Estimated by a model fitted to DFT

[estimated HSE06] zinc-blende GaSb (F-43m), nearest-neighbor pair of Re replacing a Ga atom and Cu in place of one Ga atom: energy lowering upon pairing, Cu_Ga(-2) + Re_Ga(+1) → Cu_Ga–Re_Ga(-1) = 0.44 eV
[ML-predicted HSE06] β-Si3N4 (P63/m), P on the Si site beside Ge replacing a Si atom: binding energy of the pair in charge state +1 = 0.05 eV